compound	space group	case	theory	remark	transition level ε(+/0) measured from the VBM [eV]
Ba2Ge	Pnma	Mg on Ba's site	ML-HSE06 hybrid DFT	further charges may be stable	0.01
LaHfF7	P2_1	fluorine-on-hafnium antisite defect (FHf)	ML-DD-RSH-CAM	further charges may be stable	3.18
Cs2AgTaTe4	Fddd	Ho on Ag's site	ML-r2SCAN+rVV10 with HSE06 band edges	further charges may be stable; 4f levels left out	1.26
Sr7Hf(BO3)6	R-3	Be on B's site	ML-r2SCAN with HSE06 band edges	further charges may be stable	0.86
SrMg2Se2	P-3m1	interstitial Sr	ML-r2SCAN+rVV10 with HSE06 band edges	further charges may be stable	1.38
Ba3ZnPtO6	R-3c	substitutional chlorine impurity at the oxygen site (ClO)	ML-DD-RSH-CAM	further charges may be stable	2.98
antifluorite Mg2C	-	substitutional boron impurity at the carbon site (BC)	ML-r2SCAN with HSE06 band edges	further charges may be stable	0.37
MgO	-	substitutional iron impurity at the magnesium site (FeMg)	ML-r2SCAN meta-GGA	further charges may be stable	3.29
sulvanite-type Cu3VSe4	-	substitutional strontium impurity at the copper site (Sr_Cu)	ML-r2SCAN with HSE06 band edges	further charges may be stable	0.82
BiRhS	P2_13	hydrogen interstitial (H_i)	ML-HSE06 hybrid DFT	further charges may be stable	0.88
ferroelectric orthorhombic ZrO2	-	substitutional manganese impurity at the zirconium site (MnZr)	ML-HSE06 hybrid DFT	further charges may be stable	0.59
Ag2BeSnSe4	I-4	substitutional aluminum impurity at the beryllium site (AlBe)	ML-DD-RSH-CAM	further charges may be stable	1.81